Surrogate-model predictions

Pm-3m HoMg(100) on Fm-3m NaF(100) by ML-estimated r2SCAN+rVV10 (remark: this method failed a lab check: work of separation) => work of separation 0.56 J/m²
Co(101̄0) (P6₃/mmc)/Nb₂GaC(0001) (P6₃/mmc) by ML-estimated r2SCAN+rVV10 => work of separation 4.77 J/m²
TiH₂(101) (I4/mmm)/MoS₂(0001) (R3m) by ML-estimated r2SCAN+rVV10 (remark: this method failed a lab check: work of separation) => work of separation 1.24 J/m²
SrCN₂(011̄2) (R3̄m)/CaNb₂O₆(100) (Pbcn) by ML-estimated r2SCAN+rVV10 => work of separation 0.92 J/m²
RuAl₂(001) (Fddd)/HoN(100) (Fm3̄m) by ML-estimated r2SCAN+rVV10 => work of separation 1.79 J/m²
CaCN₂(011̄2) (R3̄m)/SrO(100) (Fm3̄m) by ML-estimated r2SCAN+rVV10 => work of separation 0.77 J/m²
V₂GaC(0001) (P6₃/mmc)/GaF₃(101̄4) (R3̄c) by ML-estimated r2SCAN+rVV10 (remark: this method failed a lab check: work of separation) => work of separation 2.64 J/m²
Ti(101̄1) (P6₃/mmc)/Pt₂Si(101) (I4/mmm) by ML-estimated r2SCAN+rVV10 => work of separation 4.2 J/m²